Surrogate-model predictions

{"compound": "3C-SiC", "system": "Sn_C-Be_i pair", "method": "ML-HSE06", "complex binding energy, Sn_C(0) + Be_i(0) → Sn_C–Be_i(0) [eV]": 0.56}